Machine-learning estimates, not calculations

With ML-predicted r²SCAN+rVV10, we obtain for the LaSe(100) [Fm-3m]/Li2PdO2(001) [Immm] interface (remark: this method failed a lab check: work of separation) a work of separation per unit area of 0.98 J m-2.
With ML-predicted r²SCAN+rVV10, we obtain for the TaO2(100) [P4_2/mnm]/SbI3(0001) [R-3] interface (remark: this method failed a lab check: work of separation) a work of separation per unit area of 0.23 J m-2.
Calculations on R-3m PdCoO2(01-12) on Imm2 Cu2SnTe3(010) with ML-predicted r²SCAN+rVV10 yield a work of separation per unit area of 1.06 J m-2.
With ML-predicted r²SCAN+rVV10, we obtain for the Hf3AlN(010) [Cmcm]/V2GaC(0001) [P6_3/mmc] interface a work of separation per unit area of 4.29 J m-2.
With ML-predicted r²SCAN+rVV10, we obtain for the Pd(111) [Fm-3m]/Ta2C(10-10) [P-3m1] interface a work of separation per unit area of 5.54 J m-2.
With ML-predicted r²SCAN+rVV10, we obtain for the W2B(211) [I4/mcm]/Ti2AlN(0001) [P6_3/mmc] interface a work of separation per unit area of 5.43 J m-2.
Calculations on the Nb3B2(110) [P4/mbm]/RuB2(100) [Pmmn] interface with ML-predicted r²SCAN+rVV10 yield a work of separation per unit area of 4.55 J m-2.
With ML-predicted r²SCAN+rVV10, we obtain for the Ba2Nb5O9(001) [P4/mmm]/VFeSb(110) [F-43m] interface (remark: this method failed a lab check: work of separation) a work of separation per unit area of 1.41 J m-2.
Calculations on the Mg(10-10) [P6_3/mmc]/NbN(100) [Fm-3m] interface with ML-predicted r²SCAN+rVV10 yield a work of separation per unit area of 1.49 J m-2.
Calculations on the HfN(100) [Fm-3m]/TmOI(001) [P4/nmm] interface with ML-predicted r²SCAN+rVV10 (remark: this method failed a lab check: work of separation) yield a work of separation per unit area of 0.83 J m-2.
With ML-predicted r²SCAN+rVV10, we obtain for Fd-3m LuIr2(100) on P4/mbm Hf3Ge2(100) a work of separation per unit area of 4.62 J m-2.
Calculations on the BaF2(110) [Fm-3m]/CdSnAs2(110) [I-42d] interface with ML-predicted r²SCAN+rVV10 yield a work of separation per unit area of 0.58 J m-2.